A fitted model's guesses:

Crystal	Space group	Functional	Remark	Result
Hf2Mg3RuSc3	P-62m, No. 189	ML-r²SCAN	-	shear modulus μ 31.5 GPa
largely disordered CaNb/a-HfSiO4 stack, with 4.5 O/nm² at the interface	-	ML-r²SCAN	a learned potential made the glass	unrelaxed interfacial separation energy per unit area 2.64 J/m2